Estimates for ideal, clean interfaces

Within surrogate r2SCAN+rVV10, ScNi2(110) (Fd-3m) on top of IrAs3(110) (Im-3) (remark: this method failed a lab check: work of separation) is found to have a work of separation of 3.5 J/m2. ThNi2(10-10) (P6/mmm) on top of PdHg(110) (P4/mmm) was studied in surrogate r2SCAN+rVV10, where its work of separation equals 2.8 J/m2. Mo2GaC(10-10) (P63/mmc) on top of LaRu2(110) (Fd-3m) was studied in surrogate r2SCAN+rVV10, where its work of separation equals 3.1 J/m2. NbIr3(110) (Pm-3m) on top of Mo(111) (Im-3m) was studied in surrogate r2SCAN+rVV10, where its work of separation equals 6 J/m2. Ta3AlC2(0001) (P63/mmc) on top of TcP3(100) (Pnma) was studied in surrogate r2SCAN+rVV10 (remark: this method failed a lab check: work of separation), where its work of separation equals 5 J/m2. NbGa3(001) (I4/mmm) on top of InI(010) (Cmcm) was studied in surrogate r2SCAN+rVV10 (remark: this method failed a lab check: work of separation), where its work of separation equals 0.8 J/m2. Within surrogate r2SCAN+rVV10, LuMg(110) (Pm-3m) on top of K2PtS2(001) (Immm) (remark: this method failed a lab check: work of separation) is found to have a work of separation of 0.7 J/m2. MgH2(101) (P42/mnm) on top of Ga2O3(10-11) (R-3c) was studied in surrogate r2SCAN+rVV10, where its work of separation equals 2.2 J/m2.